| compound | symmetry | system | functional | remark | result |
|---|---|---|---|---|---|
| tetragonal Al2V5SiRu8W7 | P4/mmm, no. 123 | - | ML-DFT-r2SCAN | - | rigidity modulus 137 GPa |
| ErAs in contact with ZnTe(110) | - | - | ML-r2SCAN with HSE06 band edges | this method failed a lab check; 4f levels left out | φBn 1.0 eV |
| Pd2Ga | P-62m | - | ML-r2SCAN, from the Fermi surface | - | average plasma frequency 5.0 eV |
| Ga0.8125In0.1875As/In0.6875Al0.0625Ga0.25P heterojunction, strained to Al0.625Ga0.375As (001) | - | - | ML-HSE06 with spin–orbit coupling | this method failed a lab check | ΔEc (In0.6875Al0.0625Ga0.25P relative to In0.1875Ga0.8125As) 0.2 eV |
| P63/mmc Tl(0001) on 4H SiC(11-20) | - | - | ML-r2SCAN+rVV10 with HSE06 band edges | this method failed a lab check | φBn 1.6 eV |
| CO2 | Pa-3 | interstitial H | an ML model of the study of a defect (r2SCAN+rVV10, against HSE06's band edges) | further charges may be stable | defect formation energy at mid-gap under the most favorable growth conditions 2.5 eV |
| hexagonal Ru(0001)/trigonal CaMg2Bi2(0001) contact | - | - | ML-r2SCAN+rVV10 with HSE06 band edges | this method failed a lab check | φBn 0.2 eV |
| a-Al0.57B0.43O0.879N0.414 | - | - | ML-r2SCAN+rVV10 | a learned potential made the glass | mass density 2.7 g/cm3 |